Estimates, from a fitted model

Columns: ML-estimated direct gap [eV]; ML-estimated formation enthalpy [eV/atom]; ML-estimated fundamental band gap [electronvolts]
Pt(SO4)2 2.95 -1.08 2.42
Cr2DyO4 3.16 -2.90 2.54
CuH3C2SeN4 2.72 0.13 2.68
CuLuO3Sr 3.78 -2.79 3.47
DyCdCuSe3 1.99 -1.15 1.78
In2Zn4Mn3Se10 2.22 -0.78 2.27
Rb2NiSb2 0.83 -0.43 0.48
Cs2AgBiBr3.61I2.39 2.35 -1.15 2.15